Neural-network predictions for materials that may not exist.

V4Pd5Sb5(001) surface [I-4, #82] by an ML model of the study of adsorption in HSE06 (starting from r2SCAN's structures) => adsorption energy of Cl by HSE06 -0.90 eV